Estimated by a model fitted to DFT

orthorhombic P(010) on rhombohedral MgAl2Se4(0001) by ML-predicted r2SCAN+rVV10 → interface separation energy 0.23 J/m^2
cubic TbHg(100) on hexagonal Mg(0001) by ML-predicted r2SCAN+rVV10 → interface separation energy 1.65 J/m^2
α-Ta(100) on CrB-type TaB(010) by ML-predicted r2SCAN+rVV10 → interface separation energy 7.09 J/m^2
cubic SrF2(110) on cubic CsPbCl3(110) by ML-predicted r2SCAN+rVV10 → interface separation energy 0.39 J/m^2
P63/mmc WB2(0001) on R-3c Ni3C(01-12) by ML-predicted r2SCAN+rVV10 → interface separation energy 5.23 J/m^2
P63/mmc K3As(10-10) on Cm ScAl3N4(010) [wurtzite (11-20)] by ML-predicted r2SCAN+rVV10 → interface separation energy 0.77 J/m^2
Pb(111) on Si3N4(10−10) (β-silicon nitride structure) by ML-predicted r2SCAN+rVV10 (remark: this method failed its lab check) → work of interfacial separation per unit area 0.7 J/m^2
SiC(110) [F-43m] on tetragonal Sr4P2O(001) by ML-predicted r2SCAN+rVV10 → interface separation energy 1.14 J/m^2
cubic Pd3Sn(111) on monoclinic ScAl3N4(010) [wurtzite (11-20)] by ML-predicted r2SCAN+rVV10 (remark: this method failed a lab check: work of separation) → interface separation energy 1.73 J/m^2
Pnma SrRuO3(100) on P63/mmc V2AlC(0001) by ML-predicted r2SCAN+rVV10 → interface separation energy 3.65 J/m^2
tetragonal Mo5Si3(110) on fcc Co(111) by ML-predicted r2SCAN+rVV10 → interface separation energy 4.13 J/m^2
D03 LaMg3(111) on α-Al(100) by ML-predicted r2SCAN+rVV10 → interface separation energy 2.03 J/m^2
cubic ZrIr3(100) on orthorhombic Ca2Si(001) by ML-predicted r2SCAN+rVV10 (remark: this method failed a lab check: work of separation) → interface separation energy 3.71 J/m^2
TiSi2(010) [Cmcm] on monoclinic ZnV2O6(10-1) by ML-predicted r2SCAN+rVV10 (remark: this method failed a lab check: work of separation) → interface separation energy 2.15 J/m^2
bcc Ra(110) on post-perovskite CaPtO3(110) by ML-predicted r2SCAN+rVV10 (remark: this method failed a lab check: work of separation) → interface separation energy 3.74 J/m^2
orthorhombic GaO2H(100) on SiC(100) [F-43m] by ML-predicted r2SCAN+rVV10 → interface separation energy 4.75 J/m^2
cubic TmMg(100) on η′-Cu6Sn5(001) by ML-predicted r2SCAN+rVV10 → interface separation energy 2.92 J/m^2
Pm-3m Fe4N(111) on Fm-3m PbTe(100) by ML-predicted r2SCAN+rVV10 (remark: this method failed a lab check: work of separation) → interface separation energy 1.86 J/m^2
L12 VIr3(100) on hcp Lu(10-10) by ML-predicted r2SCAN+rVV10 → interface separation energy 5.26 J/m^2
tetragonal Ta2Ni(211) on tetragonal FePt(001) by ML-predicted r2SCAN+rVV10 → interface separation energy 5.98 J/m^2
Pm-3m Ca3SnO(110) on R-3m Ba3Nb2O8(01-12) by ML-predicted r2SCAN+rVV10 → interface separation energy 0.71 J/m^2
orthorhombic Co2Si(100) on tetragonal Hf3Ge2(100) by ML-predicted r2SCAN+rVV10 → interface separation energy 5.53 J/m^2
cubic ZrN(100) on orthorhombic SnS(100) by ML-predicted r2SCAN+rVV10 (remark: this method failed a lab check: work of separation) → interface separation energy 0.93 J/m^2
tetragonal CdSnAs2(110) on cubic TiNiSn(110) by ML-predicted r2SCAN+rVV10 → interface separation energy 2.43 J/m^2
hexagonal WC(10-10) on cubic Ir(100) by ML-predicted r2SCAN+rVV10 → interface separation energy 5.41 J/m^2
Pm-3m YAg(111) on P-4m2 CdZnTe2(001) [zincblende (100)] by ML-predicted r2SCAN+rVV10 (remark: this method failed a lab check: work of separation) → interface separation energy 1.91 J/m^2
cubic PdCu3(100) on tetragonal BaSe3(100) by ML-predicted r2SCAN+rVV10 (remark: this method failed a lab check: work of separation) → interface separation energy 1.85 J/m^2
hexagonal WC(10-11) on orthorhombic CsO(010) by ML-predicted r2SCAN+rVV10 (remark: this method failed a lab check: work of separation) → interface separation energy 2.35 J/m^2
P-3m1 Sc2C(0001) on Fm-3m Al(100) by ML-predicted r2SCAN+rVV10 → interface separation energy 2.87 J/m^2
fcc Rh(110) on orthorhombic HfSi2(021) by ML-predicted r2SCAN+rVV10 → interface separation energy 4.91 J/m^2
β-Mo2N(100) on orthorhombic BaAg2(011) by ML-predicted r2SCAN+rVV10 → interface separation energy 1.65 J/m^2
F-43m BeS(110) on I4/mmm Ba2ZrS4(001) by ML-predicted r2SCAN+rVV10 → interface separation energy 0.71 J/m^2